Surrogate-model predictions

## o-hafnia (Pca21, #29), interstitial Co atom complexed with an O interstitial
ML-HSE06 results
remark: shallow levels aren't counted
(+3/+2) level relative to the valence band maximum: 1.58 eV

## 4H-silicon carbide (P63mc, #186), substitutional Be on the C site complexed with substitutional P on the C site
ML-HSE06 results
remark: shallow levels aren't counted
(0/-1) level relative to the valence band maximum: 1.22 eV